# Machine-learning estimates for possibly hypothetical materials (not first-principles results)

We ran ML-r²SCAN+U on AlCr2LuO6 (space group R3) and found that its formation energy is -3.00 eV per atom. We ran ML-r2SCAN meta-GGA on Ca2 Hf1 O6 Pt1 (space group P2$_{1}$/c) (evaluated at temperature T = 300 K) and found that its isotopically pure lattice thermal conductivity is 6.9 W/(m K). When the (001) surface of TaIr4Pb (space group P4/nmm) is calculated with ML-r2SCAN meta-GGA, the adsorption energy of S by r2SCAN is 0.49 eV. We ran ML-r²SCAN+rVV10 on a NbSe$_{2}$(0001)/Zr$_{2}$Si(101) stack (remark: this method failed a lab check) and found that its work of separation is 2.06 J/m².